Neural-network predictions for possibly hypothetical materials (not calculations)

When SrAlB3O7 (space group Cmme, orthorhombic) (at 300 K) is calculated with ML-r2SCAN, the median τ_ph (heat carriers) is 10.7 ps. When YWN3 (space group P21/m, monoclinic) is calculated with ML-r2SCAN, the electron polaron binding energy is 84 meV. When Hg2TeS (space group C2, monoclinic) is calculated with ML-r2SCAN+rVV10 and r2SCAN, the hole–LO-phonon Fröhlich coupling α_h is 1.09. When Sr2Ru3Pb3O2 (space group Pmmn, orthorhombic) is calculated with ML-r2SCAN, the elastic stiffness C66 is 32.1 GPa.